Task: estimate the ML-r2SCAN+rVV10 result for bilayer NbTe2 (remark: this method failed a lab check).
Answer: work of separation 0.452 J/m²

Q: What does ML-r2SCAN+rVV10 give for two-layer CrCuTe₂S₆ (remark: this method failed a lab check)?
A: The work of separation is 0.353 J/m².

Q: What does ML-r2SCAN+rVV10 give for bilayer PdI2O6 (remark: this method failed a lab check)?
A: The work of separation is 0.803 J/m².

Q: What does ML-r2SCAN+rVV10 give for bilayer RhSe (remark: this method failed a lab check)?
A: The work of separation is 0.541 J/m².

Task: estimate the ML-r2SCAN+rVV10 result for two-layer TiTeS (remark: this method failed a lab check).
Answer: work of separation 0.319 J/m²

Q: What does ML-r2SCAN+rVV10 give for two-layer CrPbTe₃ (remark: this method failed a lab check)?
A: The work of separation is 0.416 J/m².

Task: estimate the ML-r2SCAN+rVV10 result for two-layer CaHI (remark: this method failed a lab check).
Answer: work of separation 0.229 J/m²

Q: What does ML-r2SCAN+rVV10 give for bilayer TaOsCl4 (remark: this method failed a lab check)?
A: The work of separation is 0.240 J/m².

Q: What does ML-r2SCAN+rVV10 give for bilayer ScAgTe2S6 (remark: this method failed a lab check)?
A: The work of separation is 0.330 J/m².

Task: estimate the ML-r2SCAN+rVV10 result for two-layer CuI₂ (remark: this method failed a lab check).
Answer: work of separation 0.241 J/m²

Q: What does ML-r2SCAN+rVV10 give for two-layer Bi₂AsSe₂ (remark: this method failed a lab check)?
A: The work of separation is 0.343 J/m².

Q: What does ML-r2SCAN+rVV10 give for two-layer Bi₂Te₂S (remark: this method failed a lab check)?
A: The work of separation is 0.289 J/m².

Task: estimate the ML-r2SCAN+rVV10 result for bilayer VAgP2Se6 (remark: this method failed a lab check).
Answer: work of separation 0.263 J/m²

Task: estimate the ML-r2SCAN+rVV10 result for two-layer Nb₃Br₈ (remark: this method failed a lab check).
Answer: work of separation 0.235 J/m²

Q: What does ML-r2SCAN+rVV10 give for two-layer TaS₂Br₂ (remark: this method failed a lab check)?
A: The work of separation is 0.224 J/m².

Q: What does ML-r2SCAN+rVV10 give for bilayer MgAl2Se4 (remark: this method failed a lab check)?
A: The work of separation is 0.234 J/m².

Task: estimate the ML-r2SCAN+rVV10 result for two-layer VNi₂Te₂ (remark: this method failed a lab check).
Answer: work of separation 0.381 J/m²

Task: estimate the ML-r2SCAN+rVV10 result for bilayer NbSCl2 (remark: this method failed a lab check).
Answer: work of separation 0.231 J/m²

Task: estimate the ML-r2SCAN+rVV10 result for two-layer TaSe₃ (remark: this method failed a lab check).
Answer: work of separation 0.381 J/m²

Task: estimate the ML-r2SCAN+rVV10 result for two-layer CuTe₂Br (remark: this method failed a lab check).
Answer: work of separation 0.314 J/m²

Task: estimate the ML-r2SCAN+rVV10 result for bilayer CdSn2O2F2 (remark: this method failed a lab check).
Answer: work of separation 0.376 J/m²

Q: What does ML-r2SCAN+rVV10 give for two-layer Zn₂Co₂S₅ (remark: this method failed a lab check)?
A: The work of separation is 0.459 J/m².

Task: estimate the ML-r2SCAN+rVV10 result for two-layer LaOI (remark: this method failed a lab check).
Answer: work of separation 0.257 J/m²

Q: What does ML-r2SCAN+rVV10 give for two-layer V₂AgS₄ (remark: this method failed a lab check)?
A: The work of separation is 0.438 J/m².